Crystal & Space group & Theory & Predicted E$_g$^dir [eV] \\
\hline
MnV$_2$O$_7$ & #176 & ML-DFT-HSE06 & 3.40 \\